Machine-learning estimates, not calculations

## film of YIr2(110) on Cr3Si(100)
surrogate r2SCAN+rVV10 results
work of separation: 4.54 J/m²

## film of CuSe2(101) on hexagonal NbN(10-10)
surrogate r2SCAN+rVV10 results
work of separation: 0.44 J/m²